Neural-network predictions for possibly hypothetical materials (not calculations):

At the ML-DFT (r2SCAN) level, Ca3Zr/amorphous SiO2 (remark: a learned potential made the glass) shows a unrelaxed work of separation of 3.17 J/m².